Surrogate-model predictions

compound & method & remark & result \\
\hline
R-3m Bi4Se3(0001) on R-3 ZnPtF6(01-12) & surrogate r²SCAN+rVV10 & this method failed a lab check: work of separation & ideal work of separation (W_sep) 0.58 J m-2 \\
BeAl2O4(100) with a K(110) overlayer & surrogate r²SCAN+rVV10 & this method failed a lab check: a work of adhesion's change between two substrates & separation work 1.03 J m-2 \\
Im-3m W(110) on R-3m KTbS2(0001) & surrogate r²SCAN+rVV10 & this method failed a lab check: work of separation & ideal work of separation (W_sep) 0.36 J m-2 \\
Fm-3m ScB12(100) on Fd-3m Si(110) & surrogate r²SCAN+rVV10 & this method failed a lab check: work of separation & ideal work of separation (W_sep) 2.28 J m-2 \\